Surrogate-model predictions

| Crystal | Space group | System | Method | Remark | Result |
|---|---|---|---|---|---|
| hafnium silicate | I41/amd, tetragonal | Re-Zr pair (Re_Hf–Zr_Hf) | surrogate HSE06 hybrid DFT | - | E_bind ((Re_Hf-Zr_Hf)^{•••} from Re_Hf^{•••} + Zr_Hf^{×}, > 0 is attractive) -0.18 eV |
| monoclinic hafnium oxide | P21/c, monoclinic | O-Li pair (O_Hf–Li_i) | ML-estimated HSE06 hybrid DFT | shallow levels aren't counted | charge-state transition level (+2/+1) referenced to the VBM 1.11 eV |
| monoclinic zirconia | P21/c, monoclinic | F-Ni pair (F_i–Ni_i) | estimated HSE06 hybrid DFT | shallow levels aren't counted | acceptor ionization energy (0/−1) 3.39 eV |
| tetragonal strontium titanate | - | Mo-Ti pair (Mo_Sr–Ti_O) | ML-predicted HSE06 hybrid DFT | shallow levels aren't counted | charge-state transition level (+2/+1) referenced to the VBM 2.83 eV |
| θ-alumina | - | C-vacancy pair (C_O–V_O) | estimated HSE06 hybrid DFT | shallow levels aren't counted | acceptor ionization energy (0/−1) 4.67 eV |
| α-gallium nitride | - | Hf-Sn pair (Hf_Ga–Sn_Ga) | estimated HSE06 hybrid DFT | - | E_bind ((Hf_Ga-Sn_Ga)^{×} from Hf_Ga^{•} + Sn_Ga^{•} + 2 e⁻, > 0 is attractive) -0.31 eV |
| β-silicon nitride | - | Mg-Te pair (Mg_Si–Te_N) | surrogate HSE06 hybrid DFT | - | E_bind ((Mg_Si-Te_N)′ from Mg_Si′′ + Te_N^{•}, > 0 is attractive) 1.78 eV |
| zircon-type ZrSiO4 | I41/amd, tetragonal | In hopping between interstitial positions, singly positive | ML-predicted HSE06 hybrid DFT | - | migration barrier 0.23 eV |
| 4H-silicon carbide | - | As-Cr pair (As_Si–Cr_i) | estimated HSE06 hybrid DFT | shallow levels aren't counted | donor ionization energy (+1/0) 0.67 eV |
| bixbyite indium oxide | Ia-3, cubic | Mn-In pair (Mn_In–In_i) | surrogate HSE06 hybrid DFT | shallow levels aren't counted | charge-state transition level (+3/+1) referenced to the VBM 2.48 eV |
| rhombohedral perovskite lanthanum aluminate | - | Zr-Be pair (Zr_La–Be_i) | ML-predicted HSE06 hybrid DFT | shallow levels aren't counted | charge-state transition level (+3/+1) referenced to the VBM 4.38 eV |
| HZO | Pc, monoclinic | Sc-vacancy pair (Sc_Zr–V_Hf), alloy in an ordered configuration | surrogate HSE06 hybrid DFT | shallow levels aren't counted | charge-state transition level (−3/−5) referenced to the VBM 2.15 eV |
| monoclinic gallium oxide | - | Nb-S pair (Nb_Ga–S_O) | ML-predicted HSE06 hybrid DFT | - | E_bind ((Nb_Ga-S_O)^{••} from Nb_Ga^{••} + S_O^{×}, > 0 is attractive) -0.27 eV |
| wurtzite aluminum nitride | - | Si-Fe pair (Si_Al–Fe_i) | ML-predicted HSE06 hybrid DFT | - | E_bind (E_F at midgap, > 0 is attractive) -0.5 eV |
| magnesium oxide | Fm-3m, cubic | Ti-Zr pair (Ti_Mg–Zr_Mg) | ML-HSE06 hybrid DFT | shallow levels aren't counted | charge-state transition level (+3/+2) under the CBM 2.63 eV |
| zinc blende boron arsenide | F-43m, cubic | vacancy-mediated Hf diffusion on the B sublattice, singly positive | ML-estimated HSE06 hybrid DFT | - | migration barrier 3.97 eV |
| InGaAs2 | P-4m2 | Pt migration by the interstitial mechanism, ordered zinc-blende, charge 0 | estimated r2SCAN meta-GGA | - | migration barrier 0.55 eV |
| ceria (CeO2) | - | Al-Na pair (Al_Ce–Na_Ce) | ML-estimated HSE06 hybrid DFT | - | E_bind (neutral defects, > 0 is attractive) 1.32 eV |
| zinc blende indium phosphide | - | Ag-F pair (Ag_In–F_i) | estimated HSE06 hybrid DFT | - | E_bind (neutral defects, > 0 is attractive) 0.81 eV |
| zinc blende ZnSe | - | Y-Zn pair (Y_Zn–Zn_i) | ML-estimated HSE06 hybrid DFT | shallow levels aren't counted | charge-state transition level (+3/+1) referenced to the VBM 1.54 eV |
| IGZO | P2/m, monoclinic | P-N pair (P_Zn–N_i), alloy in an ordered configuration | surrogate HSE06 hybrid DFT | shallow levels aren't counted | charge-state transition level (+2/+1) referenced to the VBM 2.57 eV |
| tetragonal tin monoxide | - | C-C pair (C_Sn–C_i) | ML-HSE06 hybrid DFT | - | E_bind ((C_Sn-C_i)^{••} from C_Sn^{×} + C_i^{••}, > 0 is attractive) 2.26 eV |
| cubic cadmium telluride | - | Mg-vacancy pair (Mg_Cd–V_Te) | ML-HSE06 hybrid DFT | - | E_bind (E_F at midgap, > 0 is attractive) 0.05 eV |
| AlAs | F-43m | N migration by the vacancy mechanism, zinc-blende, on As's site, paired with a vacancy of As, charge -3 | ML-predicted r2SCAN meta-GGA | - | migration barrier 2.7 eV |